Calculated results with some random noise added

At the approximate DFT-HSE06 level, a pair made of a sulfur dopant on a carbon site and interstitial fluorine in 4H-SiC shows a (0/1-) CTL above the VBM of 3.59 eV. At the approximate DFT-r2SCAN level, Ru migration by the vacancy mechanism in CoSi2 [Fm-3m] (fluorite-type, on Co's site, paired with a vacancy of Co) shows a migration barrier for 3D percolation of 2.5 eV. According to approximate DFT-HSE06, Hf on La's site next to Si on La's site in hexagonal La2O3 [P-3m1] (remark: the host may rearrange around Hf_La–Si_La(0); a level of Hf_La(0) may be missing) has a binding energy Eb (energy cost of separating the pair) for neutral pair from neutral constituents of 0.69 eV. According to approximate DFT-HSE06, a pair made of a germanium dopant on an indium site and a tungsten dopant on an indium site in c-In2O3 has a binding energy Eb (energy cost of separating the pair) for Fermi level at the host's own trapped hole's level of -1.02 eV. At the approximate DFT-HSE06 level, Ca on Zr's site next to Ca on Zr's site in monoclinic ZrO2 [P21/c] (remark: the host may rearrange around Ca_Zr–Ca_Zr(0); the host may rearrange around Ca_Zr–Ca_Zr(-1)) shows a (0/1-) CTL above the VBM of 1 eV. According to approximate DFT-HSE06, As on Te's site next to interstitial H in zinc-blende CdTe [F-43m] has a binding energy Eb (energy cost of separating the pair) for As_{Te}′ + H_{i}^• → (As_{Te}–H_{i})^× of 1.21 eV. At the approximate DFT-HSE06 level, a pair made of a fluorine dopant on an oxygen site and a fluorine dopant on an oxygen site in ZnO shows a binding energy Eb (energy cost of separating the pair) for EF = Ev + Eg/2 of -0.43 eV. According to approximate DFT-HSE06, a pair made of a nitrogen dopant on an oxygen site and an oxygen vacancy in rhombohedral LaAlO3 has a (0/1-) CTL above the VBM of 4.65 eV. At the approximate DFT-HSE06 level, Mn on Ga's site in wurtzite GaN [P63mc] shows a (1+/0) CTL above the VBM of 0.64 eV. According to approximate DFT-r2SCAN, diffusion of interstitial potassium in Ge (q=+1) has a migration barrier for 3D percolation of 1.2 eV. At the approximate DFT-HSE06 level, a pair made of a substitutional gold atom and a substitutional tin atom in Si (remark: at or just beyond a band edge in HSE06) shows a (2+/1+) CTL above the VBM of 0.09 eV. According to approximate DFT-HSE06, a pair made of an aluminum dopant on a germanium site and interstitial hydrogen in quartz-type GeO2 has a (1+/0) CTL above the VBM of 0.81 eV.